Predictions of a model fitted to DFT for materials that may not exist:

an ML model of the study of adsorption in HSE06+D4 (starting from r²SCAN's structures) predicts that the (0001) face of Y4Pd9Si5 (yttrium palladium silicide) (space group R-3m, no. 166) has an adsorption energy of OH by HSE06+D4 of -1.76 eV.
ML-r²SCAN+rVV10 with HSE06 band edges gives Fm-3m TiC(100) on P-4m2 AlGaAs2(112) [zincblende (110)] (remark: this method failed a lab check) an electron barrier of 0.83 eV.
ML-HSE06 predicts that Ba(OH)I·4H2O(001) (space group P-1, no. 2) (from the bulk band edges) has an ionization potential of 6.48 eV.
ML-HSE06 gives CdAgLiSiS4 (space group I-4, no. 82) an electronic permittivity of 4.87.
ML-r2SCAN gives a dilute Ta dopant in gallium (Ga) (space group I4/mmm, no. 139) a heat of solution from its element of 0.20 eV.
ML-PBEsol gives the In-Ga-Pd-Pt compound In4Ga3Pd20Pt3 (space group R-3m, no. 166) a bulk modulus of 179 GPa.
ML-r²SCAN+rVV10 with HSE06 band edges gives P4/nmm SnO(001) on I-42d CuGaSe2(101) a valence offset (film less substrate) of 0.57 eV.
ML-r²SCAN+rVV10 with HSE06 band edges predicts that antimonene monolayer supported on Pd (111) (remark: this method failed a lab check) has an electron barrier of 1.01 eV.
ML-r2SCAN predicts that InLaSe3 (space group Cc) has an electronic permittivity by r2SCAN of 7.51.
ML-r²SCAN+U and HSE06 gives TaSc2SbO8 (space group I41/a, no. 88) a static permittivity of 32.1.
ML-HSE06 gives K2Pb3S4 (space group C2/c) a predicted band gap of 2.09 eV.
ML-r2SCAN predicts that TaPr3O4I6 (space group P63/m, no. 176) (absolute temperature 300 K) has an isotopically pure lattice thermal conductivity of 1.73 W/(m K).